A fitted model's guesses for real and hypothetical materials (not first-principles results).

| formula | space group | functional | result |
|---|---|---|---|
| ScSr3Ir2 | #146 | ML-r2SCAN | Drude plasma frequency 2.11 eV |
| AgGaAu6 | #194 | ML-r2SCAN | Drude plasma frequency 6.73 eV |
| Cu4TlSb | F-43m | ML-r2SCAN | Drude plasma frequency 5.25 eV |
| CaZnRh2C | P4/mmm | ML-r2SCAN | Drude plasma frequency 3.18 eV |
| BaOAs2 | #63 | ML-r²SCAN+rVV10 | Drude plasma frequency 3.52 eV |
| BiTh2Te3 | P-4m2 | ML-r²SCAN+rVV10 | Drude plasma frequency 3.94 eV |
| copper(I) phosphide | #185 | ML-r2SCAN | Drude plasma frequency 1.88 eV |
| Y8AgPd7Ru2 | #166 | ML-r2SCAN | Drude plasma frequency 4.02 eV |
| Hf4GaBi | #97 | ML-r2SCAN | Drude plasma frequency 2.89 eV |
| La11Pd4Zn9 | #65 | ML-r2SCAN | Drude plasma frequency 2.52 eV |
| Rh2Mn2Pd | #139 | ML-r2SCAN | Drude plasma frequency 3.71 eV |
| Hf13NbAlN5 | #187 | ML-r2SCAN | Drude plasma frequency 2.42 eV |
| Ta6VRu | #139 | ML-r2SCAN | Drude plasma frequency 4.80 eV |
| Bi3SeS2 | #164 | ML-r2SCAN | Drude plasma frequency 0.59 eV |
| V14Rh3S32 | C2 | ML-r²SCAN+rVV10 | Drude plasma frequency 0.54 eV |
| SrPd4P2 | #136 | ML-r2SCAN | Drude plasma frequency 3.68 eV |
| Mg3Si2Ge2As4 | #47 | ML-r2SCAN | Drude plasma frequency 2.60 eV |
| Mg2Pd5P2 | #123 | ML-r2SCAN | Drude plasma frequency 3.83 eV |
| ErPd3Ga12 | #123 | ML-r2SCAN | Drude plasma frequency 5.49 eV |
| Mn15Tl10Se12S18 | #166 | ML-r2SCAN | Drude plasma frequency 1.63 eV |
| HfCoZnPd | #216 | ML-r2SCAN | Drude plasma frequency 3.83 eV |
| AgScTe2O8 | #65 | ML-r2SCAN | Drude plasma frequency 0.74 eV |
| Cu13Ni3Te6S9 | #4 | ML-r2SCAN | Drude plasma frequency 1.73 eV |
| Ag2MgGa | #4 | ML-r2SCAN | Drude plasma frequency 5.17 eV |
| LiLu2Cu2O5 | Pm | ML-r2SCAN | Drude plasma frequency 1.53 eV |
| TiBiWO | #71 | ML-r2SCAN | Drude plasma frequency 4.44 eV |
| Y3ErZn4In4 | P1 | ML-r2SCAN | Drude plasma frequency 3.04 eV |
| Mg2Ag5Al | Pbam | ML-r2SCAN | Drude plasma frequency 7.28 eV |
| Ti4Au3Pd | #229 | ML-r²SCAN, from the Fermi surface | directionally averaged Drude plasma energy 4.79 eV |
| Y2PdFeAl4 | #38 | ML-r2SCAN | Drude plasma frequency 2.89 eV |
| Mg2Zn6Ga | #164 | ML-r2SCAN | Drude plasma frequency 6.66 eV |
| Mg6ZnGa | #38 | ML-r2SCAN | Drude plasma frequency 6.65 eV |